Machine-learning estimates, not calculations

I-42d CuAlS2(110) on P-3m1 Mg3Nb6O11(11-20); ML-predicted r2SCAN+rVV10; work of interfacial separation 1.45 J m⁻²
P6_3/mmc Lu (0001)/P6_3/mmc NbSe2 (0001) junction; ML-predicted r2SCAN+rVV10; work of interfacial separation 3.67 J m⁻²
Pm-3m NbO(100) on Pm-3m CsAu(100); ML-predicted r2SCAN+rVV10 (remark: this method failed a lab check: work of separation); work of interfacial separation 1.41 J m⁻²
C2 Ni5Ge3 (100)/Pmn2_1 Ag3PS4 (100) junction; ML-predicted r2SCAN+rVV10 (remark: this method failed a lab check: work of separation); work of interfacial separation 1.97 J m⁻²